| Crystal | Space group | System | Functional | Surface energy per unit area [J m-2] |
|---|---|---|---|---|
| CdGa2Se4 | I-42m | (111) surface | ML-r2SCAN+rVV10 | 0.60 |
| NbMo2Al | P4122 | (001) surface | ML-r2SCAN | 2.63 |
| KYMg2Se4 | P-3m1 | (0001) surface | ML-r2SCAN+rVV10 | 0.61 |
| Gd11BiAl20O48 | F222 | (0 1 1) surface | ML-r2SCAN | 1.62 |
| SmCuCd | P-62m | (11-21) surface | ML-r2SCAN+rVV10 | 1.27 |
| YNi8Au2 | C2/m | (10-1) surface | ML-r2SCAN | 1.76 |
| LiAl5Te8 | P-42m | (2 1 2) surface | ML-r2SCAN | 0.40 |
| In2NbO3 | P6/mmm | (0001) surface | ML-r2SCAN | 0.18 |
| MnFeO2 | I-42d | (101) surface | ML-r2SCAN+U | 0.99 |
| Be3ZnTe4 | Pmn2_1 | (0 0 1) surface | ML-r2SCAN+rVV10 | 0.51 |
| Y13Bi11O24Se12 | Amm2 | (1 0 0) surface | ML-r2SCAN | 0.77 |
| HfTa4Ti8Nb2Mo13 | R3m | (11-20) surface | ML-r2SCAN | 2.59 |
| Hf4CuC2 | Cmcm | (131) surface | ML-r2SCAN | 2.25 |
| Zr3PSe3 | I4_132 | (3 1 0) surface | ML-r2SCAN+rVV10 | 0.97 |
| GaGe2P | I-42d | (1 1 2) surface | ML-r2SCAN+rVV10 | 1.13 |
| TaAlAs2 | Pmmm | (011) surface | ML-r2SCAN | 0.74 |